Output of a DFT surrogate for possibly hypothetical materials (not first-principles results).

We ran ML-r2SCAN+rVV10 with HSE06 band edges on YF3(010) on a tetragonal ZrO2(001) substrate and found that its valence band step from ZrO2 to YF3 is -2.28 eV.
We ran ML-r2SCAN+rVV10 with HSE06 band edges on C on the Te site (CTe) in chalcopyrite silver aluminum telluride (remark: further charges may be stable) and found that its (−1/0) defect level above the top of the valence band is 0.23 eV.